Estimates, from a fitted model

# ML-estimated enthalpy of formation [eV/atom]; ML-estimated mean atomic volume [Å³/atom]; ML-estimated characteristic Debye temperature [K]; ML-estimated melting point T_m [kelvin]
Cs2 Fe2 Mo3 O12 Tl2: -1.84, 19.01, 210, 1200
Mg1 O4 Se1: -1.67, 12.03, 482, 1200
Br1 O4 Rb1: -0.50, 18.05, 195, 560
ZrN0.5544Al0.0056: -1.48, 15.53, 421, 2500
tetragonal Al3 Pd1 (P42/mnm, No. 136): -0.52, 15.87, 435, 1300
Ce1 Ga1 Ni4: -0.48, 14.16, 336, 1400
Nb1 Pt5: -0.43, 15.31, 273, 2000
Ti2.97Zr0.03N1.29: -1.28, 12.92, 582, 2300
C1 K2 S3: -0.84, 26.3, 205, 690
Au2 Se3: 0.00, 23.5, 149, 760
O1 Rh1: -0.70, 10.85, 392, 1600
AlSe: -0.98, 24.3, 243, 1400
O3 Zr2: -3.36, 12.23, 541, 2300
Zn5CSe3S4: -0.67, 21.6, 247, 1100
As2 Cu1: -0.07, 18.39, 296, 860
Bi0.03Cl9Cs3Sb1.97: -1.59, 33.2, 151, 890